Surrogate-model predictions

Cu on Y's site next to K on Y's site in cubic Y2O3 (Ia-3) was studied in ML-predicted HSE06 hybrid DFT, where its association energy (n-type limit, E<sub>F</sub> = E<sub>c</sub>, > 0 is attractive) equals -0.58 eV.
Within estimated HSE06 hybrid DFT, a complex of Co at an interstitial site and Be at an interstitial site (Co<sub>i</sub>–Be<sub>i</sub>) in diamond cubic silicon (Fd-3m) is found to have an association energy (neutral defects, > 0 is attractive) of 0.59 eV.
A complex of a Zr dopant on an Al site and a Be dopant on an Al site (ZrAl–BeAl) in alpha-alumina (R-3c) was studied in surrogate HSE06 hybrid DFT, where its association energy ((Be<sub>Al</sub>–Zr<sub>Al</sub>)[0] from Be<sub>Al</sub>[-1] + Zr<sub>Al</sub>[+1], > 0 is attractive) equals 0.81 eV.
Within ML-estimated HSE06 hybrid DFT, a complex of H at an interstitial site and a vacant N site (H<sub>i</sub>–Va<sub>N</sub>) in sinoite (disilicon dinitride oxide) (remark: shallow levels aren't counted) is found to have a (0/-2) transition level above the valence band of 5.37 eV.
Within ML-r2SCAN meta-GGA, vacancy-assisted diffusion of substitutional Cl on N sites in wurtzite aluminum nitride (-1 charge state) is found to have a migration barrier of 5.02 eV.
Lu on B's site next to Si on B's site in h-BN (P63/mmc) was studied in surrogate HSE06 hybrid DFT, where its association energy ((Lu<sub>B</sub>–Si<sub>B</sub>)[-1] from Lu<sub>B</sub>[0] + Si<sub>B</sub>[-1], > 0 is attractive) equals 1.14 eV.
Within ML-estimated r2SCAN meta-GGA, In migration by the interstitial mechanism in BeO (P63mc) (wurtzite, charge +1) is found to have a migration barrier of 1.06 eV.
A complex of a Sc dopant on a C site and a N dopant on a C site (ScC–NC) in β-silicon carbide was studied in ML-estimated HSE06 hybrid DFT (remark: shallow levels aren't counted), where its (+1/0) donor level above the valence band equals 1.18 eV.
Within ML-r2SCAN meta-GGA, Fe migration by the interstitial mechanism in YOF (R-3m) (rhombohedral, charge +3) is found to have a migration barrier of 2.12 eV.
Vacancy-assisted diffusion of substitutional Te on O sites in rutile germanium dioxide (neutral) was studied in ML-predicted r2SCAN meta-GGA, where its migration barrier equals 3.85 eV.
Mn on Hf's site next to Si on O's site in HfSiO4 (I41/amd) was studied in estimated HSE06 hybrid DFT (remark: shallow levels aren't counted), where its (-2/-3) triple acceptor level above the valence band equals 5.12 eV.
A complex of vanadium at an interstitial site and a F dopant on a N site in alpha-gallium nitride was studied in ML-predicted HSE06 hybrid DFT (remark: shallow levels aren't counted), where its (+4/+3) transition level above the valence band equals 1.23 eV.
Within surrogate HSE06 hybrid DFT, a complex of a S dopant on an O site and an Ag dopant on a Hf site (SO–AgHf) in monoclinic hafnium oxide (P2<sub>1</sub>/c) is found to have an association energy (neutral defects, > 0 is attractive) of 4.28 eV.
A complex of an Y dopant on a Zn site and a C dopant on a Zn site (YZn–CZn) in zinc-blende ZnS (F-43m) was studied in estimated HSE06 hybrid DFT, where its association energy ((C<sub>Zn</sub>–Y<sub>Zn</sub>)[+3] from C<sub>Zn</sub>[+2] + Y<sub>Zn</sub>[+1], > 0 is attractive) equals -0.31 eV.
Within ML-estimated HSE06 hybrid DFT, a complex of H at an interstitial site and a Ca dopant on a Ti site (H<sub>i</sub>–Ca<sub>Ti</sub>) in rutile (titanium dioxide) is found to have an association energy (neutral defects, > 0 is attractive) of 2.71 eV.
A complex of a vacant Ga site and a Te dopant on an O site (VGa–TeO) in beta-gallium oxide was studied in ML-HSE06 hybrid DFT (remark: shallow levels aren't counted), where its (+1/0) donor level above the valence band equals 2.51 eV.
Within ML-HSE06 hybrid DFT, a complex of a Sr dopant on a La site and an In dopant on a La site (SrLa–InLa) in rhombohedral perovskite lanthanum aluminate is found to have an association energy ((In<sub>La</sub>–Sr<sub>La</sub>)[-1] from In<sub>La</sub>[0] + Sr<sub>La</sub>[-1], > 0 is attractive) of 0.03 eV.
Within ML-HSE06 hybrid DFT, In on Zn's site next to a vacancy of Ga in InGaZnO4 (P2/m) (an ordered alloy) is found to have an association energy ((In<sub>Zn</sub>–Va<sub>Ga</sub>)[+2] from In<sub>Zn</sub>[+1] + Va<sub>Ga</sub>[0] + h⁺, > 0 is attractive) of 0.47 eV.
A complex of a Zr dopant on a La site and a S dopant on an O site (ZrLa–SO) in hexagonal lanthanum oxide was studied in surrogate HSE06 hybrid DFT (remark: shallow levels aren't counted), where its (+7/+5) transition level above the valence band equals 1.03 eV.
Within surrogate r2SCAN meta-GGA, C migration by the vacancy mechanism in BAs (F-43m) (zinc-blende, on B's site, paired with a vacancy of B, charge -2) is found to have a migration barrier of 3.4 eV.
Within ML-r2SCAN meta-GGA, diffusion of interstitial Cr in diamond-cubic carbon (+2 charge state) is found to have a migration barrier of 2.57 eV.
Within estimated HSE06 hybrid DFT, a complex of Cu at an interstitial site and a Cr dopant on a Si site (Cu<sub>i</sub>–Cr<sub>Si</sub>) in zinc-blende Si<sub>0.5</sub>Ge<sub>0.5</sub> (F-43m) (ordered alloy) is found to have an association energy ((Cr<sub>Si</sub>–Cu<sub>i</sub>)[+1] from Cr<sub>Si</sub>[0] + Cu<sub>i</sub>[+1], > 0 is attractive) of 0.46 eV.
As migration by the interstitial mechanism in ZrO2 (P21/c) (monoclinic, charge +3) was studied in ML-predicted HSE06 hybrid DFT, where its migration barrier equals 3 eV.
Within ML-predicted r2SCAN meta-GGA, diffusion of interstitial F in bcc niobium is found to have a migration barrier of 0.57 eV.
A complex of an Y dopant on a Zn site and a Si dopant on a Zn site (YZn–SiZn) in cubic zinc telluride was studied in surrogate HSE06 hybrid DFT, where its association energy ((Si<sub>Zn</sub>–Y<sub>Zn</sub>)[+1] from Si<sub>Zn</sub>[0] + Y<sub>Zn</sub>[+1], > 0 is attractive) equals 0.39 eV.
Within ML-predicted HSE06 hybrid DFT, a complex of a Zr dopant on a Ti site and a Fe dopant on a Ti site (ZrTi–FeTi) in antiferrodistortive strontium titanate is found to have an association energy (n-type limit, E<sub>F</sub> = E<sub>c</sub>, > 0 is attractive) of -0.08 eV.
Co migration by the interstitial mechanism in AlAs (F-43m) (zinc-blende, charge -1) was studied in ML-r2SCAN meta-GGA, where its migration barrier equals 0.65 eV.
Within ML-estimated HSE06 hybrid DFT, a complex of a Sc dopant on a Si site and a Mg dopant on a Si site (ScSi–MgSi) in alpha-quartz silica (remark: shallow levels aren't counted) is found to have a (-1/-2) double acceptor level above the valence band of 4.02 eV.
A complex of Fe at an interstitial site and a Si dopant on a Sn site (Fe<sub>i</sub>–Si<sub>Sn</sub>) in rutile tin dioxide (P4<sub>2</sub>/mnm) was studied in ML-predicted HSE06 hybrid DFT, where its association energy (neutral defects, > 0 is attractive) equals 0.55 eV.
Re migration by the interstitial mechanism in YF3 (Pnma) (orthorhombic, charge +2) was studied in estimated r2SCAN meta-GGA, where its migration barrier equals 1.92 eV.
As on In's site next to interstitial Na in zinc-blende InP (F-43m) was studied in estimated HSE06 hybrid DFT (remark: shallow levels aren't counted), where its (+3/+2) triple donor level above the valence band equals 0.2 eV.
Diffusion of interstitial S in bulk 2H-tungsten diselenide (neutral) was studied in estimated r2SCAN meta-GGA, where its migration barrier equals 1.01 eV.